Estimated by a model fitted to DFT

estimated HSE06 predicts that a Zr–Ga defect pair (Zr<sub>Hf</sub>–Ga<sub>O</sub>) in zircon-type hafnium silicate (remark: shallow levels aren't counted) has a (1−/2−) charge transition level above the VBM of 5.21 eV.

surrogate HSE06 predicts that a Cr–F defect pair (Cr<sub>i</sub>–F<sub>O</sub>) in α-alumina has an E<sub>bind</sub> (isolated defects minus complex) for F<sub>O</sub><sup>1+</sup> + Cr<sub>i</sub><sup>1-</sup> → (F<sub>O</sub>–Cr<sub>i</sub>)<sup>0</sup> of 1.31 eV.

surrogate HSE06 predicts that Be on Hf's site next to interstitial O in HfZrO4 in Pc (an ordered alloy) (remark: shallow levels aren't counted) has a (1+/0) charge transition level above the VBM of 0.93 eV.

estimated HSE06 gives a Cu–Te defect pair (Cu<sub>i</sub>–Te<sub>O</sub>) in monoclinic hafnium oxide an E<sub>bind</sub> (isolated defects minus complex) for Te<sub>O</sub><sup>0</sup> + Cu<sub>i</sub><sup>2+</sup> → (Te<sub>O</sub>–Cu<sub>i</sub>)<sup>2+</sup> of 0.6 eV.

estimated HSE06 predicts that diffusion of interstitial Pd in rhombohedral LiTaO<sub>3</sub> (lithium tantalate) in No. 161 (rhombohedral, doubly positive) has a migration barrier of 1.87 eV.

estimated HSE06 predicts that a Si–Mo defect pair (Si<sub>Ga</sub>–Mo<sub>Ga</sub>) in beta-gallium oxide has an E<sub>bind</sub> (isolated defects minus complex) for Mo<sub>Ga</sub><sup>2+</sup> + Si<sub>Ga</sub><sup>1+</sup> → (Mo<sub>Ga</sub>–Si<sub>Ga</sub>)<sup>3+</sup> of -0.62 eV.

ML-predicted r2SCAN predicts that Al migration by the interstitial mechanism in BN in P63/mmc (hexagonal, charge -1) has a migration barrier of 0.36 eV.

estimated r2SCAN gives diffusion of interstitial W in hexagonal BeO (beryllium oxide) in No. 186 (wurtzite, net charge 0) a migration barrier of 1.79 eV.

ML-HSE06 gives an interstitial vanadium atom complexed with substitutional P in Si (silicon) an E<sub>bind</sub> (isolated defects minus complex) for P<sub>Si</sub><sup>1+</sup> + vanadium<sub>i</sub><sup>0</sup> → (P<sub>Si</sub>–vanadium<sub>i</sub>)<sup>1+</sup> of 0.19 eV.

ML-estimated HSE06 gives a H–Ca defect pair (H<sub>i</sub>–Ca<sub>Si</sub>) in sinoite (disilicon dinitride oxide) an E<sub>bind</sub> (isolated defects minus complex) for Ca<sub>Si</sub><sup>2-</sup> + H<sub>i</sub><sup>1+</sup> → (Ca<sub>Si</sub>–H<sub>i</sub>)<sup>1-</sup> of 2.98 eV.

ML-HSE06 gives a Ni–Cr defect pair (Ni<sub>i</sub>–Cr<sub>i</sub>) in anatase (titanium dioxide) an E<sub>bind</sub> (isolated defects minus complex) for Cr<sub>i</sub><sup>1+</sup> + Ni<sub>i</sub><sup>0</sup> → (Cr<sub>i</sub>–Ni<sub>i</sub>)<sup>1+</sup> of 0.3 eV.

ML-estimated HSE06 gives a Ti–S defect pair (Ti<sub>Zr</sub>–S<sub>O</sub>) in tetragonal ZrSiO<sub>4</sub> (zirconium silicate) in No. 141 an E<sub>bind</sub> (isolated defects minus complex) for S<sub>O</sub><sup>0</sup> + Ti<sub>Zr</sub><sup>0</sup> → (S<sub>O</sub>–Ti<sub>Zr</sub>)<sup>0</sup> of 0.47 eV.

ML-estimated HSE06 predicts that a Ti–Sb defect pair (Ti<sub>In</sub>–Sb<sub>In</sub>) in InP (indium phosphide) has an E<sub>bind</sub> (isolated defects minus complex) for Fermi level at the conduction band minimum of 0.17 eV.

ML-HSE06 gives a H–Zn defect pair (H<sub>i</sub>–Zn<sub>Si</sub>) in alpha-quartz silica an E<sub>bind</sub> (isolated defects minus complex) for neutral pair from neutral constituents of 6.09 eV.

ML-estimated HSE06 gives diffusion of interstitial B in trigonal GeO<sub>2</sub> (germanium dioxide) in No. 152 (α-quartz, triply positive) a migration barrier of 0.9 eV.

surrogate HSE06 predicts that a Ni–P defect pair (Ni<sub>i</sub>–P<sub>S</sub>) in molybdenite (molybdenum disulfide) in No. 194 has an E<sub>bind</sub> (isolated defects minus complex) for Fermi level at the conduction band minimum of 0.24 eV.